Estimates, from a fitted model

ML-estimated volume per atom [Å³]:
Pr4K2S9O2 is 23.5
Y3Ge13Pt4 is 18.70
KMnMo2O8 is 16.33
CaBP is 17.02
N2H8SiOF4 is 8.16
Sr4Si20Au3 is 19.80
AsCSeF11 [P2_1/c] is 14.72
Na1.94Li0.06TeC2 [I4/mmm] is 20.6
Mg2Pr3Ge3 is 24.4
C8S8O5 is 17.87
Sr4SbAsO is 28.8
CuCo(CN)4 is 16.53
CdEu is 30.5
Si2S5Ag2 is 21.5
Ni17H14Se2 is 7.76
Cu6H15C6O5P is 10.28
CaC6F5 is 13.90
Ir0.9Sn0.1O2 is 10.78
Ti3Ta2O9 is 11.10
HgH4O5S2N3 [C2/c] is 11.55
Ga2NiSe4 [C2/m] is 22.2
YGe2Pt is 19.09
CaGe2Pt2 [I4/mmm] is 18.47
Sn2Ag9Pr6K3Te17 is 30.3